compound  symmetry  system  theory  remark  result
ZnAlON  Pmc21  Mg on Zn's site  ML-r²SCAN with HSE06 band edges  further charges may be stable  transition level above valence band (0/-1) 3.98 eV
tetragonal NbRu (101)/hexagonal MoSe2 (0001) stack  -  -  ML-r²SCAN+rVV10 with HSE06 band edges  this method failed a lab check  electron barrier 0.56 eV
LaYb2N3  P4mm  -  ML-DFT (r2SCAN)  -  formation energy -1.44 eV per atom
Ce3Pd4Sb4  Immm, orthorhombic  -  ML-DFT (r2SCAN)  -  bulk modulus 88 GPa
amorphous SiO2–HfO2 dielectric stack incorporating a layer of Ce–Pr–O with cation fractions of 50% Ce and 50% Pr  -  -  ML-DFT (r2SCAN)  a learned potential made the glass; this method failed a lab check; the HfO2 is largely crystalline  threshold shift -0.527 V
CdAl3Sb5  P2/c  neutral Cd vacancy, Cd-rich  ML-r²SCAN+rVV10  -  formation energy 1.22 eV
Ca2TiO4  I4/mmm, tetragonal  -  ML-DFT (r2SCAN)  -  electronic permittivity by r2SCAN 4.61
In15WTe24  P1, triclinic  -  ML-r²SCAN+rVV10  -  shear modulus 10.9 GPa
non-crystalline Se53Sb36As11  -  -  ML-r²SCAN+rVV10  a learned potential made the glass  density 5.16 g/cm³
K3AcNb6Bi2O21  P-1, triclinic  -  ML-DFT (r2SCAN)  -  electronic permittivity 4.78
Sb4Te3Se3  R3m, rhombohedral  (10-17)-oriented surface  ML-r²SCAN+D4  -  surface energy 0.31 J/m²
non-crystalline SiO2-Ta2O5 (molar ratio 74.2:25.8)  -  -  ML-DFT (r2SCAN)  a learned potential made the glass  formation energy -2.92 eV/atom
Al5Ge3O  P4/ncc, tetragonal  (103)-oriented surface  ML-r²SCAN+rVV10  -  work function 4.31 eV
Ni3FeF  Pmmm  -  ML-r²SCAN+rVV10  -  formation energy -0.40 eV per atom
Y6Si2BIr  P4/m, tetragonal  -  ML-DFT (r2SCAN)  -  mean linear thermal expansion at 300 K 9.3 ppm/K
Ba2Pd(NbO4)2  Amm2, orthorhombic  -  ML-DFT (r2SCAN)  -  mean electron effective mass 0.71 electron masses